Estimates for ideal, clean interfaces

1. W2C(101) [Pbcn] on MoGe2(001) [Pnma]: estimated r2SCAN+rVV10 interface separation energy 4.57 J/m^2
2. TeO3(11-20) [R-3c] on RuGa2(001) [Fddd]: estimated r2SCAN+rVV10 interface separation energy 3.37 J/m^2
3. Nb2Se(100) [C2/m] on Ag2SeO4(011) [Fddd]: estimated r2SCAN+rVV10 (remark: this method failed a lab check: work of separation) interface separation energy 1.8 J/m^2
4. CsGeI3(11-20) [R3m] on Tb2O2Te(103) [I4/mmm]: estimated r2SCAN+rVV10 interface separation energy 0.42 J/m^2
5. Ir2P(110) [Fm-3m] on Bi(0001) [R-3m]: estimated r2SCAN+rVV10 interface separation energy 1.43 J/m^2
6. PdSi(011) [Pnma] on ZrSiSe(001) [P4/nmm]: estimated r2SCAN+rVV10 interface separation energy 0.66 J/m^2
7. MoSi2(001) [I4/mmm] on Ta2C(01-11) [P-3m1]: estimated r2SCAN+rVV10 interface separation energy 3.65 J/m^2
8. SrNb2O6(010) [P21/c] on LaAlO3(10-14) [R-3c]: estimated r2SCAN+rVV10 interface separation energy 1.94 J/m^2
9. YB4(100) [P4/mbm] on YPt3(100) [Pm-3m]: estimated r2SCAN+rVV10 interface separation energy 3.39 J/m^2
10. Au(100) [Fm-3m] on Hf2Ge(112) [I4/mcm]: estimated r2SCAN+rVV10 interface separation energy 3.91 J/m^2
11. W2C(111) [Pbcn] on K2SnCl6(100) [Fm-3m]: estimated r2SCAN+rVV10 (remark: this method failed a lab check: work of separation) interface separation energy 1.01 J/m^2
12. Fddd TiSi2(010) on Fm-3m Li2O(111): estimated r2SCAN+rVV10 (remark: this method failed a lab check: work of separation) interface separation energy 0.45 J/m^2